These calculated values have been blurred a little, so none is exact

diamond cubic Si (Fd-3m), Sn_Si-Si_i pair by approximate HSE06 => position of the 0/-1 level above the VBM 0.99 eV